Estimated by a model fitted to DFT

polar orthorhombic HfO2, interstitially diffusing Sc with charge +3 by ML-estimated r2SCAN → migration enthalpy 2.56 eV
tetragonal SrTiO3, Be-on-Sr substitution next to Zn on the Sr sublattice by surrogate HSE06 → binding energy evaluated at the conduction band's bottom 0.18 eV
α-Al2O3, La_Al-Li_Al pair by ML-HSE06 → binding energy (positive if they attract) (La_Al(0) + Li_Al(+1) → La_Al–Li_Al(+1)) 1.62 eV
monoclinic ZrO2 in P21/c, nearest-neighbor pair of an In_Zr substitution and B at a Zr site by ML-predicted HSE06 → binding energy evaluated at mid-gap 0.12 eV
β-Ga2O3, nearest-neighbor pair of Si at an O site and substitutional Mg on the Ga sublattice by estimated HSE06 → binding energy (attraction positive) for Mg_Ga(-1) + Si_O(0) → Mg_Ga–Si_O(-1) -0.43 eV
calcium fluoride in Fm-3m, Zr substitutional on Ca complexed with interstitial vanadium by ML-estimated hybrid DFT (HSE06) (remark: shallow levels aren't counted) → (2+/+) defect level above the top of the valence band 6.68 eV
WSe2, Ru_i^0, bulk 2H by ML-r2SCAN → migration energy 1.47 eV
crystalline InGaZnO4, with Ga and Zn ordered in rows, mobile interstitial Ca with charge +2 by ML-predicted r2SCAN → long-range migration barrier 1.19 eV
HfZrO4 in Pc, single H interstitial as a nearest neighbour of Cd substituting for Zr, an ordered alloy by ML-predicted HSE06 → E_B (neutral) 4.83 eV
Si in Fd-3m, Zr on interstitial sites [+1], diamond-cubic by ML-predicted HSE06 → kinetic barrier to long-range diffusion 2.42 eV
hexagonal La2O3, As_La–V_La complex carrying total charge -3 by ML-r2SCAN → hopping barrier for long-range diffusion 1.81 eV
Si2N2O in Cmc21, Ge_Si substitutional defect with Be substituting for Si as its nearest neighbour by estimated HSE06 → binding energy evaluated at the conduction band's bottom -1.67 eV
GaN in P63mc, I on the N site paired with a N vacancy with charge +3, wurtzite by ML-estimated HSE06 → rate-limiting migration barrier 4.25 eV
fcc Ir, interstitial F by ML-r2SCAN → kinetic barrier to long-range diffusion 1.65 eV
3C-SiC, Y on C's site next to a vacancy of C by ML-HSE06 → binding energy of the complex formed via Y_C(-1) + v_C(0) → Y_C–v_C(-1) 2.74 eV
zircon-type ZrSiO4, Lu on Zr's site next to a vacancy of Si by estimated HSE06 (remark: shallow levels aren't counted) → -1/-2 level, VBM-referenced 2.51 eV
diamond-cubic Ge in Fd-3m, Si_Ge substitutional defect and a single Te atom replacing Ge side by side by surrogate HSE06 → binding energy of the neutral pair -0.08 eV
bixbyite In2O3, W_i, q = +2 by ML-predicted r2SCAN → migration enthalpy 1.85 eV
zinc-blende SiGe, Be-on-Si substitution with one Ge atom in an interstitial position as its nearest neighbour, an ordered alloy by surrogate HSE06 (remark: shallow levels aren't counted) → position of the +1/0 level above the VBM 0.01 eV
rock-salt MgO, Re substituting for Mg and substitutional Cl on the O site side by side by surrogate HSE06 → binding energy (attraction positive) for Cl_O(+1) + Re_Mg(-1) + e⁻ → Cl_O–Re_Mg(-1) 1.27 eV
zinc-blende GaAs, single Ga vacancy as a nearest neighbour of As substituting for Ga by ML-predicted HSE06 → binding energy (positive if they attract) (As_Ga(+1) + v_Ga(-3) → As_Ga–v_Ga(-2)) 0.97 eV
quartz-type GeO2, nearest-neighbor pair of an extra, interstitial Fe atom and Hf substituting for Ge by ML-HSE06 → fixed-charge binding energy (q = 0) 0.33 eV
wurtzite AlN in P63mc, 1NN complex of one Ni atom in an interstitial position with the O interstitial by ML-predicted HSE06 → pair binding energy for a Fermi level at the conduction band's bottom 0.54 eV
bixbyite Y2O3, interstitial Mn and Zr on the Y sublattice on neighbouring sites by ML-predicted HSE06 (remark: shallow levels aren't counted) → 0/-1 thermodynamic level (from VBM) 5.28 eV
rutile SnO2, Be_Sn-Na_i pair by surrogate HSE06 → binding energy (positive if they attract) (Be_Sn(0) + Na_i(+1) → Be_Sn–Na_i(+1)) 0.76 eV
β-Si3N4, complex of the Ga_Si substitutional defect and Sb substituting for Si at nearest-neighbour separation by ML-HSE06 → energy lowering upon pairing, Ga_Si(-1) + Sb_Si(-1) → Ga_Si–Sb_Si(-2) -0.42 eV
α-SnO in P4/nmm, Be on Sn's site next to Hf on Sn's site by ML-predicted HSE06 → binding energy (attraction positive) for Be_Sn(-1) + Hf_Sn(0) → Be_Sn–Hf_Sn(-1) 0.14 eV
bulk 2H-WS2, single Co interstitial in the first coordination shell of the Fe_i defect by ML-predicted HSE06 → energy lowering upon pairing, Co_i(+1) + Fe_i(0) → Co_i–Fe_i(+1) 0.23 eV
cubic InP in F-43m, aluminum atom occupying an indium site next to silicon substituting for phosphorus by estimated HSE06 → binding energy of the neutral pair 0.06 eV
rhombohedral perovskite LaAlO3, N_O-Si_Al complex by ML-estimated HSE06 → binding energy (positive if they attract) (N_O(-1) + Si_Al(+1) → N_O–Si_Al(0)) 0.48 eV
zinc-blende GaP in F-43m, Se atom occupying a P site beside substitutional Na on the Ga sublattice by surrogate HSE06 → E_B (neutral) 2.9 eV
zinc-blende ZnS in F-43m, Sc on Zn's site next to a vacancy of Zn by ML-HSE06 → binding energy evaluated at the conduction band's bottom 0.67 eV